Estimates for ideal, clean interfaces

| Formula | Method | Remark | Work of separation [J m⁻²] |
|---|---|---|---|
| Pnma TiSi(001) grown on R-3m KLaO2(0001) | ML-estimated r2SCAN+rVV10 | this method failed a lab check: work of separation | 0.58 |
| P6/mmm YGa2(11-20) grown on P-3m1 Pr2O2Se(0001) | ML-estimated r2SCAN+rVV10 | this method failed a lab check: work of separation | 1.55 |